Surrogate-model predictions

[ML-estimated r2SCAN+rVV10] rhombohedral BaTiO₃ (112̄0)/cubic AlAs (110): work of separation W_sep = 1.65 J/m^2
[ML-estimated r2SCAN+rVV10] rhombohedral MoS₂ (0001)/tetragonal Cu₂CdSiTe₄ (103): work of separation W_sep = 0.27 J/m^2
[ML-estimated r2SCAN+rVV10] cubic Fe (100)/tetragonal CoPt (001): work of separation W_sep = 4.24 J/m^2
[ML-estimated r2SCAN+rVV10] tetragonal ZnGeAs₂ (100)/cubic CsPbCl₃ (100): work of separation W_sep = 0.44 J/m^2
[ML-estimated r2SCAN+rVV10] orthorhombic VB (111)/tetragonal BaNb₄O₆ (001): work of separation W_sep = 1.99 J/m^2
[ML-estimated r2SCAN+rVV10] bcc V (100)/tetragonal YSi₂ (001): work of separation W_sep = 3.97 J/m^2
[ML-estimated r2SCAN+rVV10] stannite Cu₂CdGeTe₄ (001)/tetragonal Ca₄As₂O (001): work of separation W_sep = 0.8 J/m^2
[ML-estimated r2SCAN+rVV10] hexagonal YCu₅ (112̄1)/B2 HoRh (111): work of separation W_sep = 3.22 J/m^2
[ML-estimated r2SCAN+rVV10] orthorhombic HfSi₂ (001)/cubic RbI (100) (remark: this method failed a lab check: work of separation): work of separation W_sep = 0.37 J/m^2
[ML-estimated r2SCAN+rVV10] P4/mcc NbTe4(100) on P4/nmm Ta2Se(001): work of separation W_sep = 0.37 J/m^2
[ML-estimated r2SCAN+rVV10] film of Mg (0001) on N-ended Ta₂N (112̄1) (remark: this method has passed no lab check, and failed one on pairs that react): work of separation W_sep = 1.98 J/m^2
[ML-estimated r2SCAN+rVV10] 1T'-MoTe₂ (001)/rhombohedral MoB₂ (101̄1): work of separation W_sep = 1.53 J/m^2
[ML-estimated r2SCAN+rVV10] cubic Ni₃Ge (110)/tetragonal ZrO₂ (001) (remark: this method failed a lab check: work of separation): work of separation W_sep = 1.85 J/m^2
[ML-estimated r2SCAN+rVV10] cubic TiIr₃ (110)/tetragonal KrF₂ (101) (remark: this method failed a lab check: work of separation): work of separation W_sep = 4.59 J/m^2
[ML-estimated r2SCAN+rVV10] cubic ScPt₃ (100)/fluorite-type NiSi₂ (110): work of separation W_sep = 3.83 J/m^2
[ML-estimated r2SCAN+rVV10] Pm-3m Sc3InN(110) on P63/mmc Cd(0001): work of separation W_sep = 1.65 J/m^2
[ML-estimated r2SCAN+rVV10] α-MoGe₂ (001)/monoclinic Ni₃Sn₄ (100): work of separation W_sep = 2.8 J/m^2
[ML-estimated r2SCAN+rVV10] cubic FeCo (110)/orthorhombic YGe (001): work of separation W_sep = 2.62 J/m^2
[ML-estimated r2SCAN+rVV10] tetragonal MgSiAs₂ (001)/cubic SrO (100): work of separation W_sep = 0.49 J/m^2
[ML-estimated r2SCAN+rVV10] film of Ce (111) on baddeleyite-structured ZrO₂ (001) (remark: this method failed a lab check: a work of adhesion's change between two substrates): work of separation W_sep = 2.1 J/m^2
[ML-estimated r2SCAN+rVV10] cubic MgS (100)/rhombohedral Ba₂BiSbO₆ (011̄2): work of separation W_sep = 0.69 J/m^2
[ML-estimated r2SCAN+rVV10] I4/mcm Mo2B(101) on P42/mnm TaO2(100): work of separation W_sep = 2.45 J/m^2
[ML-estimated r2SCAN+rVV10] cubic LaTe (100)/rutile RuO₂ (100): work of separation W_sep = 2.93 J/m^2
[ML-estimated r2SCAN+rVV10] fcc Al (111)/hexagonal ScB₂ (112̄0): work of separation W_sep = 3.05 J/m^2